Output of a DFT surrogate for materials that may not exist

Q: What does ML-r²SCAN give for Rh3In (Pm-3m)?
A: The imaginary dielectric function ε_2(633 nm) is 25.

Task: estimate the ML-r²SCAN result for GdNiAl (P-62m).
Answer: imaginary dielectric function ε_2(633 nm) 20

Q: What does ML-r²SCAN give for Sr2Pd6InTe (C2/m)?
A: The imaginary dielectric function ε_2(633 nm) is 18.

Task: estimate the ML-r2SCAN+rVV10 result for Ge3Se4 (R-3m).
Answer: imaginary dielectric function ε_2(633 nm) 10

Task: estimate the ML-r²SCAN result for Ba6Mg6Nb5Ge6 (Imm2).
Answer: imaginary dielectric function ε_2(633 nm) 17

Q: What does ML-r²SCAN give for Th2In2AgAu (P63/mmc)?
A: The imaginary dielectric function ε_2(633 nm) is 24.

Q: What does ML-r²SCAN give for Ag6IrGe (Amm2)?
A: The imaginary dielectric function ε_2(633 nm) is 18.

Q: What does ML-r²SCAN give for GaS2 (R3m)?
A: The imaginary dielectric function ε_2(633 nm) is 1.